Surrogate-model predictions

FeCo (110) deposited on CuBS₂ (101) / ML-predicted r²SCAN+rVV10 (remark: this method failed a lab check: work of separation) / interface separation energy: 2.07 J/m^2
Pm-3m VRh3(100) on Pm-3m Ba3SnO(100) / ML-predicted r²SCAN+rVV10 / interface separation energy: 2.48 J/m^2
Fm-3m LaH2(111) on Fm-3m Ag(111) / ML-predicted r²SCAN+rVV10 / interface separation energy: 1.63 J/m^2
Fm-3m PrH2(111) on P3m1 CuScS2(11-20) / ML-predicted r²SCAN+rVV10 (remark: this method failed a lab check: work of separation) / interface separation energy: 1.21 J/m^2
Cmcm CrB(010) on P42/mnm SnO2(101) / ML-predicted r²SCAN+rVV10 (remark: this method failed a lab check: work of separation) / interface separation energy: 3.21 J/m^2
Cu (100) deposited on HfB₁₂ (111) / ML-predicted r²SCAN+rVV10 / interface separation energy: 4.08 J/m^2
Pm-3m Ca3PN(100) on Pnma SrCaGe(100) / ML-predicted r²SCAN+rVV10 / interface separation energy: 1.32 J/m^2
film of Ag (111) on V-ended V₃Si (001) (A15 type) / ML-predicted r²SCAN+rVV10 (remark: this method has passed no lab check, and failed one on pairs that react) / work of interfacial separation per unit area: 2.3 J/m^2
Pnma NiSi(001) on P213 PdGa(110) / ML-predicted r²SCAN+rVV10 / interface separation energy: 3.21 J/m^2
CuZn(110) on TiAl-ended Ti3AlC(111) (antiperovskite structure) / ML-predicted r²SCAN+rVV10 (remark: this method has passed no lab check, and failed one on pairs that react) / work of interfacial separation per unit area: 3.37 J/m^2
Ni₅Ge₃ (110) deposited on Zr (10-11) / ML-predicted r²SCAN+rVV10 / interface separation energy: 4.21 J/m^2
VNi₃ (001) deposited on BaS (100) / ML-predicted r²SCAN+rVV10 (remark: this method failed a lab check: work of separation) / interface separation energy: 1.24 J/m^2